Properties predicted by machine learning (not calculations):

Formula; Method; Remark; Unrelaxed W_sep [J/m^2]
MnTi on amorphous ZrO2; ML-DFT-r2SCAN; a learned potential made the glass; 3.98